Machine-learning estimates for known or invented materials.

compound & space group & theory & cohesive energy E$_{c}$ including the spin-orbit interaction [eV atom⁻¹] \\
\hline
Pd3ZnB & Cmmm & ML-r2SCAN & 4.34 \\
LaAu$_{2}$GaSi & P4/nmm, no. 129 & ML-r2SCAN & 4.47 \\
NaTaOI$_{4}$ & C2, no. 5 & ML-r2SCAN+rVV10 & 3.64 \\
ordered Zr$_{0.5}$Ti$_{0.5}$Cu & R-3m, no. 166 & ML-r2SCAN & 4.62 \\
Sr$_{2}$Ga$_{10}$Ir$_{3}$Ru$_{2}$ & Pmm2, no. 25 & ML-r2SCAN & 4.19 \\
B$_{2}$NiAl & P3m1, no. 156 & ML-r2SCAN & 5.44 \\
KHg$_{2}$VI$_{8}$ & Cm, no. 8 & ML-r2SCAN+rVV10 & 2.02 \\
La$_{12}$Ga$_{3}$BiSb$_{4}$As$_{2}$ & Cm, no. 8 & ML-r2SCAN+rVV10 & 4.74 \\
V$_{6}$Mo$_{5}$Pt & Immm, no. 71 & ML-r2SCAN & 5.36 \\
Mg$_{2}$Zr$_{16}$MnSn$_{4}$ & P4/mmm, no. 123 & ML-r2SCAN & 4.96 \\
NiIrSi$_{2}$ & Pmn2$_{1}$, no. 31 & ML-r2SCAN & 5.66 \\
Na$_{4}$In$_{5}$Ge$_{2}$Pt$_{3}$Au$_{7}$ & Pmmm, no. 47 & ML-r2SCAN & 3.39 \\
Al$_{3}$Ga$_{3}$Te$_{2}$P$_{2}$Pt & Pbam, no. 55 & ML-r2SCAN & 3.74 \\
GaP3O9 & Pm & ML-r2SCAN & 5.22 \\
La$_{2}$Pd$_{4}$AgSb$_{3}$ & P-4m2, no. 115 & ML-r2SCAN & 4.34 \\
K$_{2}$Sr$_{2}$MoO$_{6}$ & C2/m, no. 12 & ML-r2SCAN & 5.00 \\